Machine-learning estimates for known or invented materials:

Calculations on the (0 1 0) surface of Ag3Sb17S27 (P1, triclinic) with ML-r²SCAN+rVV10 yield a surface energy γ of 0.33 J/m².
With ML-r²SCAN, we obtain for the (10-1) surface of CsBaNbTe4 (P21/m) a surface energy γ of 0.13 J/m².